Values estimated by a neural network for known or invented materials

Formula & Symmetry & Functional & Direct absorption onset at α = 1 μm⁻¹ [eV] \\
\hline
Mo$_3$SeIBr$_3$Cl$_3$ & P3m1 & ML-r2SCAN+rVV10 shifted to the HSE06 gap & 2.58 \\
HgBe$_7$Te$_8$ & P1 & ML-r2SCAN shifted to the HSE06 gap & 3.06 \\
RbSi & P$\bar{4}$3n & ML-r2SCAN shifted to the HSE06 gap & 2.15 \\
Y$_3$SnAuSe$_6$ & Cmce & ML-r2SCAN shifted to the HSE06 gap & 1.68 \\
K$_2$NaMoCl$_6$ & Fm$\bar{3}$m & ML-r2SCAN+U+rVV10 shifted to the HSE06 gap & 4.18 \\
SrSn$_4$O$_8$ & P$\bar{1}$ & ML-r2SCAN+U shifted to the HSE06 gap & 3.10 \\
Ge$_{10}$H$_{11}$N$_3$O$_2$ & P$\bar{1}$ & ML-r2SCAN+rVV10 shifted to the HSE06 gap & 2.78 \\
Si4H6O2N2 & Pc & ML-r2SCAN+rVV10 shifted to the HSE06 gap & 7.18 \\
MgMnO3 & R3c & ML-r2SCAN shifted to the HSE06 gap & 3.14 \\
Rb3Ce3NpS8 & R-3m & ML-r2SCAN+rVV10 shifted to the HSE06 gap & 2.51 \\
NiCrGe$_2$O$_6$ & P2$_1$/c & ML-r2SCAN+U shifted to the HSE06 gap & 3.32 \\
CsAgPuCl$_6$ & P$\bar{3}$1c & ML-r2SCAN+U+rVV10 shifted to the HSE06 gap & 1.94 \\
Li$_2$CeBr$_6$ & P$\bar{3}$1m & ML-r2SCAN+rVV10 shifted to the HSE06 gap & 2.73 \\
C$_{20}$H$_{17}$NO$_2$ & P1 & ML-r2SCAN+rVV10 shifted to the HSE06 gap & 3.86 \\
GaAs15 & P-1 & ML-r2SCAN+rVV10 shifted to the HSE06 gap & 1.44 \\
BiSCl & P3m1 & ML-r2SCAN+rVV10 shifted to the HSE06 gap & 2.71 \\
NaPdRhF$_6$ & P$\bar{3}$1c & ML-r2SCAN shifted to the HSE06 gap & 3.45 \\
Sr$_2$MgF$_7$ & Pm & ML-r2SCAN+U shifted to the HSE06 gap & 2.73 \\
CsMoSbO$_6$ & Ima2 & ML-r2SCAN shifted to the HSE06 gap & 4.01 \\
NpHIBr & R3m & ML-r2SCAN+rVV10 shifted to the HSE06 gap & 3.30 \\
LaAsS$_3$ & Pna2$_1$ & ML-r2SCAN shifted to the HSE06 gap & 2.00 \\
K3CTe3 & C2/m & ML-r2SCAN+rVV10 shifted to the HSE06 gap & 1.83 \\
Al$_2$In$_3$Fe$_3$O$_{12}$ & Pna2$_1$ & ML-r2SCAN+U shifted to the HSE06 gap & 3.65 \\
Li$_2$TlAuF$_6$ & Fm$\bar{3}$m & ML-r2SCAN shifted to the HSE06 gap & 3.55 \\